ML estimates for possibly hypothetical materials (not simulated directly).

We ran ML-r²SCAN + spin-orbit coupling on Ge3S2Te [P2_1/m] and found that its r2SCAN-calculated gap including spin-orbit effects is 0.33 eV.

When AlGeSb [P2_1/c] is calculated with ML-r²SCAN + spin-orbit coupling, the r2SCAN-calculated gap including spin-orbit effects is 0.64 eV.

When KLaVO4 [P4/nmm] is calculated with ML-r²SCAN + spin-orbit coupling, the r2SCAN-calculated gap including spin-orbit effects is 0.75 eV.

We ran ML-r²SCAN + spin-orbit coupling on Ca3OP3Ta [Pnma] and found that its r2SCAN-calculated gap including spin-orbit effects is 1.62 eV.